zircon-type ZrSiO4(100) deposited on tetragonal LiOH(001) was studied in ML-r²SCAN+rVV10 (remark: this method failed a lab check), where its interface separation energy equals 0.50 J m-2. cubic Nb3Sn(111) deposited on bixbyite Lu2O3(110) was studied in ML-r²SCAN+rVV10 (remark: this method failed a lab check), where its interface separation energy equals 2.30 J m-2. Within ML-r²SCAN+rVV10, B1 LaBi(100) deposited on tetragonal Sr4P2O(101) (remark: this method failed a lab check) is found to have an interface separation energy of 0.79 J m-2. Within ML-r²SCAN+rVV10, body-centered cubic Nb(110) deposited on hexagonal Ru(10-10), fit 2 (remark: this method failed a lab check) is found to have an interface separation energy of 5.66 J m-2. Within ML-r²SCAN+rVV10, Fm-3m Cs2TeBr6(100) on P42/mnm SnO2(100) (remark: this method failed a lab check) is found to have an interface separation energy of 0.26 J m-2. Within ML-r²SCAN+rVV10, tetragonal TaO2(100) deposited on cubic PbTe(110), fit 2 (remark: this method failed a lab check) is found to have an interface separation energy of 0.55 J m-2. Within ML-r²SCAN+rVV10, 3C-Ag(111) deposited on trigonal La2O2Se(0001) (remark: this method failed a lab check) is found to have an interface separation energy of 0.78 J m-2. Within ML-r²SCAN+rVV10, antiferroelectric PbZrO3(011) deposited on B3 AlSb(110) (remark: this method failed a lab check) is found to have an interface separation energy of 1.08 J m-2. tetragonal Pt2Si(112) deposited on face-centered cubic Pb(111) was studied in ML-r²SCAN+rVV10 (remark: this method failed a lab check), where its interface separation energy equals 1.86 J m-2. Within ML-r²SCAN+rVV10, monoclinic MgV2O6(10-1) deposited on cubic Si(110), fit 2 (remark: this method failed a lab check) is found to have an interface separation energy of 1.25 J m-2. Within ML-r²SCAN+rVV10, cubic SrTe(100) deposited on orthorhombic inverse perovskite Sr3SiO(010) (remark: this method failed a lab check) is found to have an interface separation energy of 0.71 J m-2. Cmc21 BaZnF4(010) on R-3m NaErS2(10-14) was studied in ML-r²SCAN+rVV10 (remark: this method failed a lab check), where its interface separation energy equals 0.70 J m-2. P63mc ZnO(11-20) on Pnma GeS(100) was studied in ML-r²SCAN+rVV10 (remark: this method failed a lab check), where its interface separation energy equals 0.70 J m-2. Within ML-r²SCAN+rVV10, cubic ZrB12(110) deposited on tetragonal TaRu(101) (remark: this method failed a lab check) is found to have an interface separation energy of 4.91 J m-2. Within ML-r²SCAN+rVV10, hexagonal Na3Sb(10-10) deposited on monoclinic TaON(111) (remark: this method failed a lab check) is found to have an interface separation energy of 0.72 J m-2. Within ML-r²SCAN+rVV10, bct In(101) deposited on B1 KF(100) (remark: this method failed a lab check) is found to have an interface separation energy of 0.26 J m-2.